Learned estimates of DFT results for known or invented materials

With an ML model of a learned potential, we obtain for GeAsSeS glass (atomic ratio Ge:As:Se:S = 12:10:6:72) a volumetric mass density of 2.52 g/cm^3.
Calculations on Ba2GdNbO6 (I4/m) with ML-DFT-r2SCAN yield a CBM effective mass of 0.74 m_0.
Calculations on a (001) slab of anti-cotunnite magnesium stannide with ML-DFT-r2SCAN yield a work function φ of 3.78 eV.
With ML-r2SCAN+rVV10, we obtain for Ca2Mg2Zn7Se11 (F-43m) a direction-averaged phonon thermal conductivity of the isotopically pure crystal at 300 K from the Boltzmann transport equation with r2SCAN of 3.22 W/m-K.